* B2FrNa5O6 (space group C2/c): ML-r²SCAN formation energy per atom -2.1 eV/atom
* Ca8P5S (space group I-4): ML-r²SCAN formation energy per atom -1.5 eV/atom
* KNbTe2 (space group R3m): ML-r2SCAN+rVV10 formation energy per atom -0.8 eV/atom
* Ba6Ni2O9Sr (space group P1): ML-r2SCAN+U formation energy per atom -2.5 eV/atom
* LaN3Yb2 (space group R-3m): ML-r²SCAN formation energy per atom -1.5 eV/atom
* Cl4HgKTl (space group P2_1/m): ML-r2SCAN+rVV10 formation energy per atom -1.4 eV/atom
* In3Rb2Sb5Se13 (space group P-1): ML-r2SCAN+rVV10 formation energy per atom -0.6 eV/atom
* LiAg6Au (space group Fm-3m): ML-r²SCAN formation energy per atom -0.1 eV/atom